Estimated by a model fitted to DFT

* film of cubic vanadium dihydride (111) on rhombohedral magnesium titanate (0001): ML-predicted r2SCAN+rVV10 (remark: this method failed a lab check: work of separation) ideal work of separation (W_sep) 1.47 J m-2
* film of CrB-type nickel monoboride (010) on cubic rubidium auride (100): ML-predicted r2SCAN+rVV10 (remark: this method failed a lab check: work of separation) ideal work of separation (W_sep) 1.31 J m-2
* film of α-Ti₃SiC₂ (0001) on trigonal Ti₆O (101̄0): ML-predicted r2SCAN+rVV10 ideal work of separation (W_sep) 4.57 J m-2
* I41/amd Sn(100) on Pnma LaRhO3(001): ML-predicted r2SCAN+rVV10 (remark: this method failed a lab check: work of separation) ideal work of separation (W_sep) 1.75 J m-2
* film of cubic zinc sulfide (110) on perovskite gadolinium orthogallate (100): ML-predicted r2SCAN+rVV10 ideal work of separation (W_sep) 1.35 J m-2
* film of hexagonal holmium (0001) on monoclinic scandium disilicate (110): ML-predicted r2SCAN+rVV10 (remark: this method failed a lab check: work of separation) ideal work of separation (W_sep) 1.51 J m-2
* film of tetragonal Ta₃B₂ (100) on cubic germanium telluride (110): ML-predicted r2SCAN+rVV10 (remark: this method failed a lab check: work of separation) ideal work of separation (W_sep) 2.79 J m-2
* film of C15 LuIr₂ (110) on cubic FeNi₃ (110): ML-predicted r2SCAN+rVV10 ideal work of separation (W_sep) 4.08 J m-2
* film of C15 ZrW₂ (100) on cubic Mg₃NF₃ (100): ML-predicted r2SCAN+rVV10 (remark: this method failed a lab check: work of separation) ideal work of separation (W_sep) 1.7 J m-2
* film of orthorhombic platinum silicide (011) on tetragonal copper cadmium germanium selenide (103): ML-predicted r2SCAN+rVV10 (remark: this method failed a lab check: work of separation) ideal work of separation (W_sep) 1.07 J m-2
* film of tetragonal niobium phosphide (001) on tetragonal manganese(II) fluoride (100): ML-predicted r2SCAN+rVV10 (remark: this method failed a lab check: work of separation) ideal work of separation (W_sep) 2.07 J m-2
* I-42m Cu2ZnGeS4(001) on Fm-3m LaN(100): ML-predicted r2SCAN+rVV10 ideal work of separation (W_sep) 1.42 J m-2
* Pm-3m HoMg(110) on C2/m Ga4GeO8(20-1): ML-predicted r2SCAN+rVV10 (remark: this method failed a lab check: work of separation) ideal work of separation (W_sep) 2.01 J m-2
* film of orthorhombic nickel germanide (101) on rhombohedral antimony (0001): ML-predicted r2SCAN+rVV10 ideal work of separation (W_sep) 1.28 J m-2
* film of cubic yttrium dititanate (110) on cubic sodium bromide (110): ML-predicted r2SCAN+rVV10 ideal work of separation (W_sep) 0.48 J m-2
* rhodium (111) bonded to titanium dioxide (001) (brookite structure): ML-predicted r2SCAN+rVV10 (remark: this method failed a lab check: a work of adhesion's change between two substrates) separation work 1.45 J m-2
* strontium (001) bonded to molybdenum dioxide (010) (tugarinovite type): ML-predicted r2SCAN+rVV10 (remark: this method has passed no lab check, and failed one on pairs that react) separation work 2.25 J m-2
* film of tetragonal lead titanate (100) on cubic zinc selenide (110): ML-predicted r2SCAN+rVV10 ideal work of separation (W_sep) 0.58 J m-2
* film of tetragonal TaMoN (001) on cubic TaIr₃ (100): ML-predicted r2SCAN+rVV10 ideal work of separation (W_sep) 3.08 J m-2
* film of fcc rhodium (100) on tetragonal AgIn₅Se₈ (001): ML-predicted r2SCAN+rVV10 (remark: this method failed a lab check: work of separation) ideal work of separation (W_sep) 1.86 J m-2
* film of tetragonal copper dialuminide (110) on TiSi2-type RuAl₂ (101): ML-predicted r2SCAN+rVV10 (remark: this method failed a lab check: work of separation) ideal work of separation (W_sep) 2.88 J m-2
* film of tetragonal NbPd₃ (001) on rhombohedral potassium bromate (112̄0): ML-predicted r2SCAN+rVV10 (remark: this method failed a lab check: work of separation) ideal work of separation (W_sep) 5.26 J m-2
* C2/m Ni3Sn4(20-1) on P63/mmc MnTe(0001): ML-predicted r2SCAN+rVV10 (remark: this method failed a lab check: work of separation) ideal work of separation (W_sep) 1.26 J m-2
* R-3 Y6WO12(10-11) on R-3m RbNdSe2(10-14): ML-predicted r2SCAN+rVV10 ideal work of separation (W_sep) 1.22 J m-2
* film of cubic Pd₃Sn (111) on cubic scandium trialuminide (111): ML-predicted r2SCAN+rVV10 ideal work of separation (W_sep) 3.41 J m-2
* film of cubic tantalum nitride (100) on hexagonal aluminum diboride (0001): ML-predicted r2SCAN+rVV10 ideal work of separation (W_sep) 3.6 J m-2
* film of tetragonal pentavanadium trisilicide (101) on orthorhombic dimolybdenum carbide (010): ML-predicted r2SCAN+rVV10 ideal work of separation (W_sep) 5.28 J m-2
* Pm-3m Ti3InN(100) on Im-3m W(100): ML-predicted r2SCAN+rVV10 ideal work of separation (W_sep) 4.87 J m-2
* film of cubic TiRu (110) on WC-type zirconium monotelluride (112̄0): ML-predicted r2SCAN+rVV10 ideal work of separation (W_sep) 2.53 J m-2
* film of tetragonal niobium arsenide (001) on cubic ZrRh₃ (100): ML-predicted r2SCAN+rVV10 ideal work of separation (W_sep) 4.85 J m-2
* strontium (111) bonded to tantalum hemicarbide (011̄2) (anti-CdI2 type): ML-predicted r2SCAN+rVV10 (remark: this method has passed no lab check, and failed one on pairs that react) separation work 2.01 J m-2
* film of fcc palladium (111) on rhombohedral Sb₂TeSe₂ (0001): ML-predicted r2SCAN+rVV10 (remark: this method failed a lab check: work of separation) ideal work of separation (W_sep) 1.57 J m-2